Estimates, from a fitted model

Columns: ML-estimated longitudinal sound speed [km s⁻¹]; ML-estimated atomic volume Ω [Å³]; ML-estimated bulk modulus K [GPa]; ML-estimated enthalpy of formation ΔH_f [eV/at.]
ZnSn intermetallic, 3.39, 21.8, 54, -0.02
BiCoSO, 4.02, 16.67, 75, -0.77
indium molybdenum sulfide InMo4S8, 5.3, 18.40, 90, -0.9
Li0.98Sr0.02Al0.968Mg0.032Si2O6, 8.9, 9.77, 140, -3.2
LuNi0.76Co0.24Sb, 4.43, 20.1, 100, -0.9
ScGaTi5CN4, 8.7, 11.23, 210, -1.5
titanium cobalt antimonide TiCoSb2, 4.86, 19.23, 100, -0.41
Hg0.77SeZn0.23, 3.19, 27.0, 55, -0.35
Be2Si0.553Sn0.2Ge0.237Sb0.01, 8.2, 12.68, 100, -0.05
indium copper mercury selenide InCuHgSe3, 3.53, 25.6, 55, -0.41
lanthanum nickel silicide La2NiSi, 3.78, 24.9, 59, -0.62
Ni2SiH2O5, 6.6, 9.39, 90, -1.8
ZrBFe, 6.8, 12.56, 180, -0.59
Ba0.92Ni4Sb10.4Sn1.6, 4.20, 23.5, 77, -0.31
Ho2FeH6, 5.0, 9.16, 90, -0.58
potassium sodium manganese selenide KNaMnSe2 (I4/mmm), 3.41, 26.9, 25, -1.2
barium nickel tin antimonide Ba0.42Ni4Sn4.15Sb7.85, 4.23, 23.1, 78, -0.27
praseodymium magnesium hydride Pr2MgH8, 5.3, 10.70, 60, -0.52
Sr2GdTeO6, 5.8, 14.26, 130, -2.8
EuGeTe3 (R-3), 2.69, 32.7, 28, -0.8
MgTi2Ni4S2O15, 6.8, 11.02, 110, -2.0
CuIrSeO, 3.97, 14.81, 120, -0.47
indium gallium iron sulfide In0.2Ga1.8FeS4, 4.47, 20.4, 46, -0.8